Surrogate-model predictions

[ML-predicted r2SCAN] zinc-blende GaP, interstitial Ba atoms carrying total charge +2: migration enthalpy = 1.29 eV
[ML-r2SCAN] Al2O3 (space group C2/m), mobile interstitial S with charge +2, θ-phase: rate-limiting migration barrier = 0.71 eV
[surrogate r2SCAN] BN (space group P63/mmc), vacancy-assisted Br on N sites (with V_N) with charge +1, hexagonal: hopping barrier for long-range diffusion = 5.65 eV
[surrogate r2SCAN] HfSiO4 (space group I41/amd), interstitial C with charge 0, zircon-type: migration energy = 1.7 eV